Neural-network predictions for known or invented materials (not calculations)

Calculations on PbTiO3/LaAl0.25Sc0.75O3 on GdScO3(001) with an ML model of a dielectric-dependent hybrid + SOC (remark: this method failed a lab check) yield a hole barrier from the first layer into the second of 1.1 eV.
Calculations on the LaScO3–Ba0.5Pb0.5Zr0.75Ge0.25O3 heterointerface (substrate: BaHf0.75Ti0.25O3(001)) with an ML model of a dielectric-dependent hybrid + SOC (remark: this method failed a lab check) yield a hole barrier from the first layer into the second of -0.4 eV.
Calculations on the β-In0.25Ga1.75O3–β-Al0.25In0.25Ga1.5O3 heterointerface (substrate: β-Al0.5Ga1.5O3(010)) with an ML model of a dielectric-dependent hybrid + SOC (remark: this method failed a lab check) yield a hole barrier from the first layer into the second of 0.0 eV.
With an ML model of a dielectric-dependent hybrid + SOC, we obtain for the YScO3–BaZr0.75Ti0.25O3 heterointerface (substrate: LaScO3(001)) (remark: this method failed a lab check) a hole barrier from the first layer into the second of 0.2 eV.